Machine-learning estimates, not calculations

Compound	Symmetry	Case	Functional	Remark	Result
wurtzite gallium mononitride	P6_3mc	Mn_Ga–Ag_Ga center	estimated HSE	-	binding energy Eb (energy released on pairing) for neutral defects 1.03 eV
cubic scandium sesquioxide	Ia-3	Re_Sc–Nb_Sc center	ML-estimated HSE	-	binding energy Eb (energy released on pairing) for (Nb_Sc-Re_Sc)[-] formed from Nb_Sc[0] + Re_Sc[-] 0.79 eV
red copper oxide	Pn-3m	palladium diffusing interstitially, cuprite, +2 charge state	estimated r²SCAN	-	migration barrier 0.84 eV
zinc-blende boron nitride	-	Li_B–K_B center	surrogate HSE	-	binding energy Eb (energy released on pairing) for (K_B-Li_B)[3-] formed from K_B[-] + Li_B[2-] -0.07 eV
A-lanthanum sesquioxide	-	N_i–Mo_La center	ML-HSE	shallow levels aren't counted	(4-/3-) transition level below the conduction band 0.15 eV
β-gallium sesquioxide	C2/m	O_i–C_Ga center	estimated HSE	-	binding energy Eb (energy released on pairing) for Fermi level at the host's own trapped hole's level 0.99 eV
SiC	P63mc	Ni migration by the interstitial mechanism, 4H, charge +2	surrogate HSE	-	migration barrier 2.32 eV
beta-trisilicon tetranitride	P6_3/m	Si_N–Nb_Si center	ML-HSE	-	binding energy Eb (energy released on pairing) for (Nb_Si-Si_N)[-] formed from Nb_Si[0] + Si_N[-] 1.18 eV
bixbyite In2O3	Ia-3	S on O's site next to S on O's site	surrogate HSE	shallow levels aren't counted	(2+/4+) transition level above the valence band 0.92 eV
zirconium(IV) oxide	P4_2/nmc	chromium diffusing interstitially, tetragonal, neutral	ML-estimated r²SCAN	-	migration barrier 2.13 eV
Y2O3	Ia-3	Hf migration by the vacancy mechanism, bixbyite, on Y's site, paired with a vacancy of Y, charge -2	ML-r²SCAN	-	migration barrier 3.17 eV
diamond cubic elemental silicon	Fd-3m	Pd_Si–N_Si center	ML-estimated HSE	shallow levels aren't counted	(0/+) donor level above the valence band 0.42 eV
hafnon (hafnium(IV) silicate)	-	Sr_Hf–S_O center	ML-estimated HSE	-	binding energy Eb (energy released on pairing) for (S_O-Sr_Hf)[3+] formed from S_O[3+] + Sr_Hf[0] 3.58 eV
HfO2	P21/c	N migration by the interstitial mechanism, monoclinic, charge -3	surrogate HSE	-	migration barrier 2.28 eV
CuAu-I ordered In0.5Ga0.5As	-	Fe_i–Te_As center, ordered alloy structure	surrogate HSE	-	binding energy Eb (energy released on pairing) for Fermi level in the middle of the gap -0.23 eV
carbon	Fd-3m	vacancy-assisted diffusion of substitutional aluminum on carbon sites, diamond-cubic, -1 charge state	estimated r²SCAN	-	migration barrier 7.93 eV